Compound; Symmetry; Case; Theory; Remark; Result
GeBi2Se2S3; #4; -; ML-HSE06+D3; -; formation energy -0.36 eV per atom
LiAl3Si6; #51; -; ML-DFT-r2SCAN; -; predicted band gap 0.00 eV
phase III KNO3(11-20) on a cubic MgAl2O4(100) substrate; -; -; ML-r²SCAN+rVV10 with HSE06 band edges; -; valence offset (film less substrate) -0.36 eV
SrHfSiO5; C2/c; -; ML-r²SCAN+rVV10; -; hole mass 2.41 m_e
PbSn7O16; #24; (312) facet; ML-r²SCAN+rVV10; -; ionization potential 7.39 eV
MgTa2Rh3; #123; -; ML-DFT-r2SCAN; -; predicted band gap 0.00 eV
BaPtH3; #15; -; ML-r²SCAN+rVV10; -; formation energy -0.62 eV per atom
PrHfF7; #4; interstitial H; ML-DFT-HSE06; "further charges may be stable; 4f levels left out"; transition level above valence band (0/-1) 6.47 eV
elemental manganese; #217; dilute Ru dopant; ML-DFT-r2SCAN; -; heat of solution from its element -0.70 eV
Sc3CoGa2Al9; P4/mmm; -; ML-DFT-r2SCAN; -; formation energy -0.46 eV per atom
In0.375Ga0.625As0.8125P0.1875/AlGaAs (Al content 56.25%) heterojunction, coherently strained to (001)-oriented GaAs; -; -; ML-HSE06 + SOC; this method failed a lab check; hole barrier from the first layer into the second 0.37 eV
C9H17NO4; #4; -; ML-DFT-r2SCAN; -; predicted band gap 5.43 eV
amorphous La57Si43 oxide; -; -; ML-r²SCAN+rVV10; a learned potential made the glass; Young's modulus 77 GPa
Sc5TiMg4; P4/mmm; -; ML-DFT-r2SCAN; -; bulk modulus 53 GPa
orthorhombic Au2O3(010) with a cubic Pd13Te3(111) overlayer; -; -; ML-r²SCAN+rVV10; this method failed a lab check; work of separation 2.50 J/m²
ZrC on SiGe(110); -; -; ML-DFT-r2SCAN; -; interface energy 0.80 J/m²
aluminium nitride; #186; migration of the Al vacancy, ion charge: 3, path: the easiest; ML-r²SCAN on a learned potential's paths; -; migration barrier 2.22 eV
Au; Fm-3m; dilute Ge solute; ML-DFT-r2SCAN; -; heat of solution from its element 0.65 eV
Ba8PaNb15Te48; #8; -; ML-r²SCANh; -; predicted band gap 0.85 eV
Co17Ge16; #62; -; ML-DFT-r2SCAN; -; plasma frequency 1.88 eV
Ge8H5PtN7O2; #14; -; ML-r²SCAN+rVV10; -; hole mass 1.81 m_e
a-Ta14.1La13.4Al6.9O65.6; -; -; ML-DFT-r2SCAN; a learned potential made the glass; formation energy -3.31 eV/atom
LaZrIn6; P4/mmm; -; ML-DFT-r2SCAN; -; shear modulus 31.5 GPa
VCoSi on InGaP2(001); -; -; ML-r²SCAN with HSE06 band edges; this method failed a lab check; electron barrier 0.84 eV
GaB; Cmcm; B migration by the vacancy mechanism, path: the easiest; ML-r²SCAN on a learned potential's paths; -; migration barrier 1.20 eV
a-Ge23.6Mg12.4Sn1.5O62.5; -; -; ML-r²SCAN+rVV10; a learned potential made the glass; density 4.18 g/cm³
Ga2Ti2TaNbO12; #35; -; ML-r²SCAN+rVV10; -; hole mass 1.95 m_e
CaAs2O4; #62; (100) facet; ML-RPBE; -; adsorption energy of O by RPBE 2.54 eV
Pd3As2; #62; (013) facet; ML-DFT-r2SCAN; -; surface energy 0.78 J/m²
Si2Se3; #2; neutral vacancy on the Si sublattice, μ_Si at the Si-rich limit; ML-r²SCAN+rVV10; -; formation energy 1.47 eV
Pt3Zr on amorphous ZrO2; -; -; ML-DFT-r2SCAN; "a learned potential made the glass; this method failed a lab check"; effective work function 4.56 eV
ZnIn7; Imm2; -; ML-DFT-r2SCAN; -; resistivity at 300 K 15.7 μΩ cm